Predictions of a model fitted to DFT (not simulated directly):

With ML-r²SCAN+rVV10, we obtain for C9H13EuN4O9 in P-1 a formation enthalpy of -0.78 eV/atom.
With ML-r²SCAN, we obtain for Sc2Pd4Au3 in C2/m a formation enthalpy of -0.71 eV/atom.
Calculations on Li2Y2Ge3 in Cmcm with ML-r²SCAN yield a formation enthalpy of -0.76 eV/atom.
Calculations on Tl2Ag2TiSe4 in C222 with ML-r²SCAN+rVV10 yield a formation enthalpy of -0.64 eV/atom.
With ML-r²SCAN, we obtain for Mg16Co3Ni2Pt in P-1 a formation enthalpy of -0.06 eV/atom.
With ML-r²SCAN, we obtain for Ti3V3Pd2 in P63/mcm a formation enthalpy of -0.24 eV/atom.
With ML-r²SCAN, we obtain for YbAgPt2 in Pnma a formation enthalpy of -0.72 eV/atom.
With ML-r²SCAN, we obtain for YCaAg2 in Fm-3m a formation enthalpy of -0.28 eV/atom.
With ML-r²SCAN, we obtain for Ti2VSb in P42/mmc a formation enthalpy of -0.35 eV/atom.
With ML-r²SCAN, we obtain for ScPt3 in P63/mmc a formation enthalpy of -1.06 eV/atom.
Calculations on Ba4TaVGeS11 in P21/c with ML-r²SCAN+rVV10 yield a formation enthalpy of -1.65 eV/atom.
Calculations on Ni3Al2S6 in Im-3m with ML-rev-vdW-DF2 yield a formation enthalpy of -0.68 eV/atom.
With ML-HSE, we obtain for Li8Ca3LaC12 in I4/mmm a formation enthalpy of -0.04 eV/atom.
Calculations on NaNbB2S6 in Pmn21 with ML-r²SCAN yield a formation enthalpy of -0.85 eV/atom.
With ML-r²SCAN+rVV10, we obtain for Ag2Ga2TeS3 in C2 a formation enthalpy of -0.50 eV/atom.
Calculations on SeSn31O64 in I-4m2 with ML-r²SCAN yield a formation enthalpy of -1.74 eV/atom.